formula  symmetry  functional  energy of formation [eV/atom]
TlPbNbZn3In2O12  R3  ML-DFT-r2SCAN  -1.68
Zr2Pt9Bi  P4/mmm  ML-DFT-r2SCAN  -0.73